Estimates, from a fitted model

Columns: ML-estimated C44 [GPa]; ML-estimated enthalpy of formation [eV/at.]; ML-estimated volume per atom [Å³]
Hg0.96Zn0.04Se 20.8 -0.24 28.0
Mn0.59P0.41 75 -0.55 13.00
Ni0.05Fe0.95 114 0.02 11.81
CsRbCl2 5.6 -2.27 35.8
LuTiO4 (space group I4_1/amd) 57 -3.50 12.21
AlCaCs6F17Hg3 12.6 -2.83 18.92
Br6Na2Pt (space group Fm-3m) 7.7 -1.03 28.6
Na8SnO6 37.2 -1.71 13.44
TaTiV 39.1 -0.03 16.69
DyMg5 21.8 -0.05 24.7
Cd2Ge 26.4 0.01 22.7
fluorine (F) 1.66 -0.22 15.15
Al0.8Co6.32F0.0176W0.8624 (space group Pm-3m) 165 -0.10 11.58
Ca(ClO3)2 12.5 -0.84 14.90
CaSbF 18.2 -2.37 21.5
Tm7O3 52 -1.94 19.81
Li2Ta4O11 84 -2.99 11.37
Ag0.9Cu0.1 52 0.02 16.54
Pt0.76Rh0.24 100 0.01 14.69
KSe 9.2 -1.10 35.3
Ir0.11Mn0.89 119 -0.13 13.05
InAs2F13 8.6 -2.29 14.24
IrMnO6Sr2 58 -2.22 11.94
Ta0.1Ti0.9C0.961 188 -0.98 10.58
LaGd3Ga6 45.8 -0.70 22.7
Ta2.46Ti5.54O0.02 24.2 -0.03 17.59
BaCa3Br3F5 25.7 -3.58 19.74
SrO5 10.9 -1.01 15.03
IN 7.8 0.57 27.8
Al0.48Sc0.52N 142 -1.84 10.97
chromium hexafluoride (CrF6) 6.2 -2.03 13.44
MgMn (space group Pm-3m) 55 0.01 17.50